Machine-learning estimates, not calculations

With ML-predicted HSE06, we obtain for As at a site normally held by Al with Fe at an interstitial site as its nearest neighbour in wurtzite AlN a binding energy (attraction positive) for As_Al(+2) + Fe_i(+1) → As_Al–Fe_i(+3) of -1.16 eV.
With ML-r2SCAN, we obtain for As(i)^+3 in 4H-SiC a migration barrier of 2.55 eV.
With ML-HSE06, we obtain for B on Zr's site next to W on Hf's site in Hf0.5Zr0.5O2 in hafnia's polar orthorhombic form, with Hf and Zr in alternate (001) planes a neutral binding energy of 2.92 eV.
With ML-predicted HSE06, we obtain for Si on Zr's site next to interstitial Na in monoclinic ZrO2 (remark: shallow levels aren't counted) an energy of the +1/-1 transition above the valence band top of 4.58 eV.
With ML-HSE06, we obtain for a nearest-neighbor pair of tellurium on the oxygen site and a silicon atom occupying a hafnium site in polar orthorhombic HfO2 a binding energy (positive if they attract) (Si_Hf(+1) + Te_O(+6) + h⁺ → Si_Hf–Te_O(+8)) of 2.54 eV.
Calculations on yttrium in place of one gallium atom next to a N_i interstitial in wurtzite GaN with ML-estimated HSE06 yield a binding energy (positive if they attract) (Fermi level at the valence band's top) of 0.23 eV.
With ML-predicted HSE06, we obtain for a complex of a bromine atom occupying an oxygen site and substitutional molybdenum on the aluminum sublattice in corundum (Al2O3) a binding energy for Br_O(+1) + Mo_Al(+1) → Br_O–Mo_Al(+2) of -0.17 eV.
Calculations on the V_O defect adjacent to Nb occupying one Ga site in β-Ga2O3 with ML-estimated HSE06 yield a binding energy when E_F lies at the conduction band's bottom of 0.18 eV.
Calculations on Al migration by the interstitial mechanism in Si [Fd-3m] (diamond-cubic, charge 0) with ML-predicted HSE06 yield a migration barrier of 1.37 eV.